ML-r2SCAN meta-GGA predicts that MnV2Si6 in Immm has a lowest-energy plasmon of 21.4 eV.

ML-r2SCAN meta-GGA predicts that PdIn2Sr4Ba3 in Cm has a lowest-energy plasmon of 8.1 eV.

ML-r2SCAN meta-GGA gives MgIr4ZnGa2 in P4/mmm a lowest-energy plasmon of 20.3 eV.

ML-r2SCAN meta-GGA gives Mn3Co4Ga in I4/mmm a lowest-energy plasmon of 16.2 eV.

ML-r2SCAN meta-GGA predicts that Zn9Ni3Ca in C2/m has a lowest-energy plasmon of 12.7 eV.

ML-r2SCAN meta-GGA gives ScAs7 in Fm-3m a lowest-energy plasmon of 17.9 eV.

ML-r2SCAN meta-GGA gives Rh4Mn2GeP3 in P-4m2 a lowest-energy plasmon of 21.3 eV.

ML-r2SCAN meta-GGA predicts that CuPt8La3 in R3m has a lowest-energy plasmon of 12.1 eV.

ML-r2SCAN meta-GGA gives AlPd2Ca5 in P2/m a lowest-energy plasmon of 9.9 eV.

ML-r2SCAN meta-GGA predicts that As8N in Fm-3m has a lowest-energy plasmon of 16.8 eV.

ML-r2SCAN meta-GGA predicts that BaCu2 in P6/mmm has a lowest-energy plasmon of 6.3 eV.

ML-r2SCAN meta-GGA predicts that Rh16Y12Sr7Ba in P63mc has a lowest-energy plasmon of 9.9 eV.

ML-r2SCAN meta-GGA predicts that Se3Au3Zn in Cmcm has a lowest-energy plasmon of 12.1 eV.

ML-r2SCAN meta-GGA gives GaGdHf in Imma a lowest-energy plasmon of 14.5 eV.

ML-r2SCAN meta-GGA predicts that Ni3La2B in Fmmm has a lowest-energy plasmon of 12.0 eV.

ML-r2SCAN meta-GGA gives ZnMn11 in P2/m a lowest-energy plasmon of 14.1 eV.

ML-r2SCAN meta-GGA gives Ti3AgS6 in R-3 a lowest-energy plasmon of 2.2 eV.

ML-r2SCAN meta-GGA predicts that Ir6Co2Fe3InY18 in Pbam has a lowest-energy plasmon of 12.6 eV.

ML-r2SCAN meta-GGA gives Ni2V3ErAs2N2 in Pmm2 a lowest-energy plasmon of 18.6 eV.

ML-r2SCAN meta-GGA gives PbNi2As in Pmmn a lowest-energy plasmon of 16.5 eV.

ML-r2SCAN meta-GGA gives Y2Mn3Si5 in Cm a lowest-energy plasmon of 17.6 eV.

ML-r2SCAN meta-GGA predicts that CaSrSb8 in Imma has a lowest-energy plasmon of 14.2 eV.

ML-r2SCAN meta-GGA gives SrNbRh in Pnma a lowest-energy plasmon of 11.3 eV.

ML-r2SCAN meta-GGA gives AgMn3 in I4/mmm a lowest-energy plasmon of 11.3 eV.

ML-r2SCAN meta-GGA gives TiGe3Zn2 in I41md a lowest-energy plasmon of 16.3 eV.

ML-r2SCAN meta-GGA predicts that V7Cs3S14 in R-3 has a lowest-energy plasmon of 14.6 eV.

ML-r2SCAN meta-GGA gives Sr5Zr9Sc15AgPd2 in Imm2 a lowest-energy plasmon of 11.8 eV.

ML-r2SCAN meta-GGA gives Al2ZnBa2AgHf3 in Amm2 a lowest-energy plasmon of 11.5 eV.

ML-r2SCAN meta-GGA predicts that In6Sc24Mg3S20 in Fmm2 has a lowest-energy plasmon of 16.9 eV.

ML-r2SCAN+rVV10 predicts that Zn2Mg6Sr in P4/mmm has a lowest-energy plasmon of 10.7 eV.

ML-r2SCAN meta-GGA predicts that Mg3RhZr2 in R-3m has a lowest-energy plasmon of 14.0 eV.

ML-r2SCAN meta-GGA gives P6CoIr in P4/mmm a lowest-energy plasmon of 21.8 eV.